Estimates from a network trained on simulations for real and hypothetical materials (not simulated directly)

ordered ScSb₀.₅As₀.₅ (space group #194)
functional: ML-DFT-r2SCAN
bulk elastic modulus: 80 GPa

Ga₅Sc₂La₄ (space group #10)
functional: ML-DFT-r2SCAN
bulk elastic modulus: 52 GPa

Zr3Mn9Cu3Pd2 (space group Fdd2)
functional: ML-DFT-r2SCAN
bulk elastic modulus: 101 GPa

AlBa₃LiSb₂Se₂ (space group #2)
functional: ML-DFT-r2SCAN
bulk elastic modulus: 35.1 GPa

NiSr₃Ba (space group #107)
functional: ML-r2SCAN+rVV10
bulk elastic modulus: 15.1 GPa

Th₅CoSe₄ (space group #87)
functional: ML-DFT-r2SCAN
bulk elastic modulus: 90 GPa

CuBe3CoO5 (space group R3m)
functional: ML-r2SCAN+U
bulk elastic modulus: 215 GPa

InP4C7 (space group Pmn21)
functional: ML-DFT-r2SCAN
bulk elastic modulus: 89 GPa

W₄Pt₂Ni₅ (space group #164)
functional: ML-DFT-r2SCAN
bulk elastic modulus: 276 GPa

PtMn₃Ti₄ (space group #47)
functional: ML-DFT-r2SCAN
bulk elastic modulus: 133 GPa

Hf₃O₇ (space group #11)
functional: ML-DFT-r2SCAN
bulk elastic modulus: 182 GPa

Cs2SbH (space group I4mm)
functional: ML-r2SCAN+rVV10
bulk elastic modulus: 10.0 GPa

KSiO₄ (space group #38)
functional: ML-DFT-r2SCAN
bulk elastic modulus: 40.0 GPa

Zr5In2C3 (space group R-3m)
functional: ML-DFT-r2SCAN
bulk elastic modulus: 137 GPa

Dy5Lu4Ge10 (space group Cmmm)
functional: ML-DFT-r2SCAN
bulk elastic modulus: 83 GPa

MgY₆S₈ (space group #225)
functional: ML-DFT-r2SCAN
bulk elastic modulus: 84 GPa